Neural-network predictions (not simulated directly):

Al2 Ge1 Se1 (I-42d), silicon substituting for aluminum, at the allowed chemical potentials that minimize its formation energy / ML-r2SCAN with HSE06 band edges (remark: further charges may be stable) / formation energy with Fermi level in mid gap: 1.25 eV
Al4 O7 Sn1 (Pmn2_1), native aluminum interstitial, at the allowed chemical potentials that minimize its formation energy / ML-r2SCAN with HSE06 band edges (remark: further charges may be stable) / formation energy with Fermi level in mid gap: 3.60 eV
Al8 Ga4 O21 Zn3 (Pnma), fluorine substituting for oxygen, at the allowed chemical potentials that minimize its formation energy / ML-r2SCAN with HSE06 band edges (remark: further charges may be stable) / formation energy with Fermi level in mid gap: 0.01 eV
Al2 La2 O7 Sr1 (I4/mmm), titanium substituting for aluminum, at the allowed chemical potentials that minimize its formation energy / ML-r2SCAN with HSE06 band edges (remark: further charges may be stable) / formation energy with Fermi level in mid gap: -1.22 eV
Cu6TaNbSe8 (F-43m), Cr on Cu's site, in the growth that favours it most / ML-r2SCAN with HSE06 band edges (remark: further charges may be stable) / formation energy with Fermi level in mid gap: 1.46 eV
RbInSe2 (rubidium indium selenide) (I-42d), native rubidium interstitial, at the allowed chemical potentials that minimize its formation energy / ML-r2SCAN with HSE06 band edges (remark: further charges may be stable) / formation energy with Fermi level in mid gap: 0.89 eV
PbHf2O6 (P321), Pb vacancy, in the growth that favours it most / ML-r2SCAN with HSE06 band edges (remark: further charges may be stable) / formation energy with Fermi level in mid gap: 5.59 eV
BaBiO3 (barium bismuth oxide) (R-3), nitrogen substituting for oxygen, at the allowed chemical potentials that minimize its formation energy / ML-r2SCAN with HSE06 band edges (remark: further charges may be stable) / formation energy with Fermi level in mid gap: 4.19 eV
Tl2SrTi2O6 (I4/mmm), Sr vacancy, in the growth that favours it most / ML-r2SCAN with HSE06 band edges (remark: further charges may be stable) / formation energy with Fermi level in mid gap: 0.90 eV
Ba2 Ge3 O8 (C2/m), tellurium substituting for oxygen, at the allowed chemical potentials that minimize its formation energy / ML-r2SCAN with HSE06 band edges (remark: further charges may be stable) / formation energy with Fermi level in mid gap: 2.57 eV
BaO (P63/mmc), La on Ba's site, in the growth that favours it most / ML-r2SCAN with HSE06 band edges (remark: further charges may be stable) / formation energy with Fermi level in mid gap: -1.36 eV
In2TiO5 (indium titanate) (Pnma), cadmium substituting for indium, at the allowed chemical potentials that minimize its formation energy / ML-r2SCAN with HSE06 band edges (remark: further charges may be stable) / formation energy with Fermi level in mid gap: 1.15 eV